Estimated by a model fitted to DFT

The P$_{O}$-Al$_{Hf}$ complex in monoclinic HfO$_2$ [P2$_1$/c] was studied in surrogate HSE06, where its binding energy E$_b$ (isolated defects minus complex) for Al$_{Hf}^{-}$ + P$_{O}^{5+}$ → (Al$_{Hf}$-P$_{O}$)$^{4+}$ equals 3.69 eV.
Within ML-estimated r2SCAN, As$_{i}$ diffusion in 4H-SiC [P6$_3$mc] (q=+1) is found to have a migration barrier of 2.46 eV.